Formula & Symmetry & Case & Theory & Remark & Result \\
\hline
YPPt2PbO9 & C2/c & - & ML-G0W0 with spin-orbit coupling & - & estimated band gap Eg 2.8 eV \\
MoP contact to InGaAs₂(001) & - & - & ML-r2SCAN with HSE06 band edges & this method failed a lab check & n-type Schottky barrier 0.0 eV \\
GaS monolayer/Ti(10-11) interface & - & - & ML-r2SCAN+rVV10 with HSE06 band edges & this method failed a lab check & n-type Schottky barrier 1.7 eV \\
Li4Ge5 & P-4c2 & - & ML-HSE06 & - & estimated band gap Eg 0.7 eV \\
Sc2Mg2Si2Se & R-3m & (01-15) surface & ML-r2SCAN+rVV10 & - & surface energy per unit area 0.9 J/m2 \\
Pt₈Mn & I4/mmm & (411) face & ML-r²SCAN & - & work function φ 5.3 eV \\
Nb₃O₅F₄ & C2/m & (40-1) face & ML-r2SCAN+rVV10 & - & surface energy per unit area 0.9 J/m2 \\
bilayer K2MgS2O6(H2O)2 & - & - & ML-r2SCAN+rVV10 & this method failed a lab check & work of separation W_sep 0.46 J/m2 \\